Estimates, from a fitted model

# ML-estimated average volume per atom [Å³ per atom]
BiPt2: 18.58
Rb$_2$Br$_4$PtI$_2$: 34.5
Ba$_3$Sc$_2$Ti$_2$As$_2$O$_5$: 17.97
TeBi2Cu3O9: 12.57
Cs2As2Li2O7: 17.08
BaFeH$_5$NCl$_2$O$_2$: 13.27
FeSn(LaO$_3$)$_2$: 13.09
Hf4Mo2O: 17.34
Ba$_3$Si$_2$Ga$_6$O$_{16}$ (P-1): 13.44
Pd$_8$Ge: 14.69
SnSbAu: 24.5
Tl$_2$CoHg$_2$Cl$_8$: 27.4
AlNi$_2$Rh: 12.22
ReAgH$_8$Li$_2$N$_2$O$_4$: 9.48
Ba3DyIr2O9: 14.64
ordered GaSn$_{0.5}$Si$_{0.5}$S$_3$: 22.9
Y$_{1.94}$Dy$_{0.06}$Be$_2$GeO$_7$: 10.98
EuHf2As2IO13: 14.97
MgH$_4$Br$_2$Cl$_2$O$_4$ (Cmmm): 16.16
Ag2ZnBr4: 28.8
Cs$_2$ZnF$_6$: 18.99
LiVCdO$_4$: 12.29
Sr2La4Ni2TeO12: 14.03
Ba$_2$InMoTe$_6$: 33.5